In place of calculations or measurements, all entries below give a machine-learned model's estimate of what the named method would yield. Some random noise has been added.

At the estimated HSE06 level, the neutral-pair binding energy for Br substituting for Si immediately neighbouring Ga at a site normally held by Si in SiGe (F-43m) is 1.8 eV.
Modelling the nearest-neighbour configuration of Pt on the Si sublattice and an extra Co atom between lattice sites in SiGe (remark: all defects neutral) with estimated HSE06, one finds that the binding energy is 2.0 eV.
According to estimated HSE06, the binding energy (cost of moving the two defects far apart, all species neutral) for a single Co atom replacing Si paired with one O atom in an interstitial position at nearest-neighbour distance in SiGe, ordered as zinc blende (the real alloy is random) equals 0.61 eV.
Result for the complex formed when interstitial Pt joins a vacancy decorated with three Se on adjacent substitutional sites in Ge, estimated HSE06 level, incremental binding energy (separate cluster and interstitial minus the combined complex, all neutral): 1.51 eV.
System: one Cu atom in an interstitial position held at a monovacancy with two Al substituted in its first shell in Si; functional: estimated HSE06; neutral-interstitial binding energy: 3.0 eV.
Estimated HSE06 puts the association energy (energy released on pairing, with all species neutral) for germanium with an extra N atom between lattice sites sitting right next to the Ta interstitial at 2.6 eV.
Within the estimated HSE06 approximation, the association energy (energy released on pairing, with all species neutral) for the Y-on-Si substitution in the first coordination shell of a single Se atom replacing Si in Si takes the value about 2.6 eV.
